A fitted model's guesses (not simulated directly):

Task: estimate the ML-DFT (r2SCAN) result for BaSr3LiPtAuO9 (space group R-3c).
Answer: electron effective mass 5.8 m0

Q: What does ML-DFT (r2SCAN) give for Ba7Al24S47 (space group No. 156)?
A: The static dielectric constant is 11.2.

Task: estimate the ML-r2SCAN+rVV10 result for LiCaP (space group No. 189).
Answer: bulk modulus K 55 GPa

Q: What does ML-DFT (r2SCAN) give for amorphous In72P14Si10Ga4 oxide (remark: a learned potential made the glass)?
A: The static dielectric constant ε_0 is 12.9.

Q: What does ML-DFT (r2SCAN) give for Sr2PdAg3Ga4 (space group P-4m2)?
A: The plasma frequency is 5.10 eV.

Task: estimate the ML-r2SCAN+rVV10 with HSE06 band edges result for Zn(0001) on Al2SiO5(001) (andalusite structure).
Answer: n-type Schottky barrier 3.22 eV

Q: What does ML-DFT (r2SCAN) give for a (10-10)-oriented surface of KScMo2O8 (potassium scandium molybdate) (space group No. 164) (from the bulk band edges)?
A: The IP is 9.57 eV.

Task: estimate the ML-hybrid DFT (HSE06) result for the H_i defect in CaGeO3 (calcium metagermanate) (space group No. 63) (remark: further charges may be stable).
Answer: (1+/0) donor level above the valence band 4.46 eV

Q: What does ML-DFT (r2SCAN) give for Ti3InC (space group No. 221)?
A: The direction-averaged coefficient of linear thermal expansion (CLTE) at room temperature is 6.5 10⁻⁶/K.

Task: estimate the ML-RPBE result for the (110) surface of Ba2Ir4Si5 (space group Cmcm).
Answer: O adsorption energy (RPBE) -1.09 eV

Task: estimate the ML-DFT (r2SCAN) result for the (021) surface of Nb2SiBRh2 (space group C222).
Answer: DFT-r2SCAN adsorption energy of atomic chlorine -2.24 eV

Q: What does ML-r2SCAN+rVV10 give for CuAs2S3 (space group No. 71)?
A: The shear modulus of elasticity is 30.3 GPa.

Q: What does ML-DFT (r2SCAN) give for glassy SiAlOxNy (Si:Al = 71:29, O:N = 90:10) (remark: a learned potential made the glass)?
A: The ΔE_form is -2.73 eV per atom.

Q: What does ML-hybrid DFT (HSE06) give for Y(IO3)2·H2O (space group No. 15)?
A: The estimated band-gap energy is 4.62 eV.

Q: What does ML-DFT (r2SCAN) give for Ca3Rh3Zn8 (space group No. 71)?
A: The shear modulus of elasticity is 32.0 GPa.

Task: estimate the ML-DFT (r2SCAN) result for GeCe2CoS5 (space group No. 140) (at 300 K).
Answer: lattice thermal conductivity κ_l in the absence of isotopic disorder 1.31 W/mK